At the ML-HSE06 level, interstitial H in NbRuSb [F-43m, no. 216] (remark: further charges may be stable) shows an E(+/0) - E_VBM of 0.99 eV.

According to ML-r²SCAN+rVV10 with HSE06 band edges, Ga replacing Cd in MgHg2CdTe4 [I-42m, no. 121] (remark: further charges may be stable) has an E(+/0) - E_VBM of 1.13 eV.

According to ML-DD-RSH-CAM, Cu replacing Mg in Mg5Zn9Hg6S20 [Pm, no. 6] (remark: further charges may be stable) has an E(+/0) - E_VBM of 0.54 eV.

According to ML-HSE06, Cl replacing O in CaBiSbO6 [P-31c, no. 163] (remark: further charges may be stable) has an E(+/0) - E_VBM of 2.79 eV.

According to ML-r²SCAN with HSE06 band edges, Mo on Hg's site in CsAcHgTe3 [Cmcm] (remark: further charges may be stable) has an E(+/0) - E_VBM of 0.77 eV.

According to ML-HSE06, interstitial S in In3AsS3 [Cm, no. 8] (remark: further charges may be stable) has an E(+/0) - E_VBM of 0.56 eV.

At the ML-HSE06 level, N on Br's site in Nd6Se2BrN4Cl [P21] (remark: further charges may be stable; 4f levels left out) shows an E(+/0) - E_VBM of 0.65 eV.

According to ML-DD-RSH-CAM, O vacancy in Ca3Ge3NO11 [P21] (remark: further charges may be stable) has an E(+/0) - E_VBM of 2.70 eV.